Machine-learning estimates, not calculations

compound & system & method & result \\
\hline
α-quartz SiO₂ & pair made of a substitutional Sn impurity at the Si site and the N interstitial & surrogate DFT-HSE06 & binding energy of the complex (isolated defects minus complex) for Sn_Si× + Nᵢ•• -> (Sn_Si–Nᵢ)•• 0.42 eV \\
beta-Si₃N₄ & pair made of a substitutional Ge impurity at the Si site and a substitutional Sn impurity at the Si site & ML-DFT-HSE06 & binding energy of the complex (isolated defects minus complex) for Ge_Si× + Sn_Si× -> (Ge_Si–Sn_Si)× -0.09 eV \\